| crystal | symmetry | system | method | remark | result |
|---|---|---|---|---|---|
| Bi3Y on amorphous HfO2 with 4.5 O/nm² between them | - | - | ML-DFT (r2SCAN) | a learned potential made the glass | unrelaxed W_sep 3.23 J/m² |
| monoclinic Y2TaInSe2O5 | Pc | F(O) center | ML-r2SCAN with HSE06 band edges | further charges may be stable | ε(+1/0) − Ev 2.21 eV |
| Mo(110) on PdCoO2(01−12) (delafossite structure) | - | - | ML-r2SCAN+rVV10 | this method failed a lab check | W_sep 3.50 J/m² |
| NiSi(001)/GaAs(110) junction | - | - | ML-r2SCAN+rVV10 | this method failed a lab check | W_sep 1.47 J/m² |
| tetragonal Zr5Sc5ZnGaPd4 | I4/mmm | - | ML-DFT (r2SCAN) | - | shear modulus 41.4 GPa |
| monoclinic Na6MgAl4SnO12 | C2 | (Al_Mg + Mg_Al) defect complex, charge: 0 | ML-DFT (r2SCAN) | - | total energy change on exchanging the positions of two nearby atoms 1.05 eV |
| LaGa0.25Sc0.75O3/BiScO3, coherently strained to (001)-oriented SrZr0.5Sn0.5O3 | - | - | an ML model of a dielectric-dependent hybrid+SOC | this method failed a lab check | valence band lineup (first layer measured from the second layer) -0.81 eV |
| ZnTe(001) covered by TiAl2 | - | - | ML-r2SCAN with HSE06 band edges | this method failed a lab check | barrier height ΦBn 1.19 eV |
| B(01-12) covered by YIr2(110) | - | - | ML-r2SCAN+rVV10 with HSE06 band edges | this method failed a lab check | barrier height ΦBn 1.36 eV |
| Pd17Se15 | Pm-3m | - | ML-DFT (r2SCAN) | - | K0 109 GPa |
| Cmcm ScGe(010) on R-3m Sr3V2O8(0001) | - | - | ML-r2SCAN+rVV10 with HSE06 band edges | this method failed a lab check | barrier height ΦBn 0.42 eV |
| orthorhombic MgTiGeO5 | I222 | - | ML-G0W0 with spin-orbit coupling | - | estimated energy gap 5.09 eV |